# A fitted model's guesses for known or invented materials

According to ML-r2SCAN+rVV10 with HSE06 band edges, orthorhombic RuB₂ (110)/tetragonal Pb₂ZrTiO₆ (110) [perovskite (100)] (remark: this method failed a lab check) has an electron barrier of 0.93 eV. According to ML-r²SCAN, gallium in copper at 650 K has a free energy of segregation to grain boundaries of -0.23 eV.